# Neural-network predictions for possibly hypothetical materials (not calculations)

Q: What does ML-DFT-r2SCAN give for the (001) surface of Sr3Mn2O9 (space group P21)?
A: The ionization energy is 4.65 eV.

Task: estimate the ML-HSEsol result for AsBrF2 (space group Ama2).
Answer: predicted band-gap energy 5.27 eV

Q: What does ML-DFT-r2SCAN give for the (110) surface of V12CoGe3 (space group Pmmm)?
A: The energy of oxygen adsorption with the regularized-restored SCAN (r²SCAN) functional is -2.89 eV.

Task: estimate the ML-DFT-HSE06 result for Ge₄H₄ClB₃ (space group P2₁/c).
Answer: predicted band-gap energy 2.40 eV

Q: What does ML-DFT-HSE06 give for NaSbS₃ (space group R-3)?
A: The predicted band-gap energy is 2.26 eV.

Task: estimate the ML-DFT-r2SCAN result for a (101)-oriented TlAuF₄ surface (space group P4/mmm).
Answer: ionization energy 7.33 eV

Task: estimate the ML-r²SCAN+rVV10 with HSE06 band edges result for monolayer Bi2Se3 on NbC(100) (remark: this method failed a lab check).
Answer: Schottky barrier to the conduction band -0.89 eV

Task: estimate the ML-r²SCAN+rVV10 result for MnTaTe₄ (space group C2/m).
Answer: bulk modulus K 31.4 GPa